According to ML-r2SCAN with HSE06 band edges, an YPt2 contact to silicon (111) (remark: this method failed a lab check) has an n-type barrier height of 0.58 eV. At the ML-r2SCAN+rVV10 with HSE06 band edges level, monolayer gallium telluride in contact with vanadium nitride (100) (remark: this method failed a lab check) shows an n-type barrier height of 0.41 eV. According to ML-DFT (PBEsol), Hf2GaGe (P2_1/m) has a ρ(300 K) of 21.4 μΩ cm. At the ML-DFT (r2SCAN) level, the amorphous SiO2/HfO2 interface modified by an oxide layer of 75 at.% Mo and 25 at.% Ca on a cation basis (remark: a learned potential made the glass; this method failed a lab check; the HfO2 is largely crystalline) shows a ΔVth of -0.419 V. According to ML-r2SCAN+rVV10 with HSE06 band edges, C2/m As2Te3(201) on P63/mmc MoSe2(0001) has a valence band offset (As2Te3 relative to MoSe2) of 0.31 eV. According to ML-r2SCAN with HSE06's shift, amorphous 94.2HfO2·5.8Sc2O3 (remark: a learned potential made the glass; this method failed a lab check) has an estimated Tauc gap of 5.46 eV. At the ML-HSE06 with spin–orbit coupling level, the ZnxCd1−xSe (x = 0.1875)/In0.6875Ga0.3125As0.1875P0.8125 interface (substrate: Zn0.125Cd0.875Se(001)) (remark: this method failed a lab check) shows a conduction band offset (In0.6875Ga0.3125As0.1875P0.8125 relative to Zn0.1875Cd0.8125Se) of 0.09 eV. At the ML-DFT (r2SCAN) level, Gd3GaO (Pm-3m) shows a shear modulus of elasticity of 49.0 GPa. At the ML-DFT (r2SCAN) level, Pd9SnBi2 (310) (P4/mmm) shows a surface formation energy of 1.11 J/m^2. At the ML-DFT (r2SCAN) level, YSbTe4 (Pbcn) shows a directionally averaged lattice thermal conductivity κl at 300 K for a monoisotopic composition (Peierls–Boltzmann equation, r2SCAN) of 0.86 W/(m·K). At the ML-r2SCAN+rVV10 level, amorphous 46.7HfO2-19.8Ta2O5-33.5ZrO2 (mol%) (remark: a learned potential made the glass) shows an energy of formation of -3.46 eV/atom. At the ML model of a dielectric-dependent hybrid with spin–orbit coupling level, the lead titanate/lanthanum scandate interface (substrate: KTaO3(001)) (remark: this method failed a lab check) shows a valence band offset (PbTiO3 relative to LaScO3) of 1.05 eV.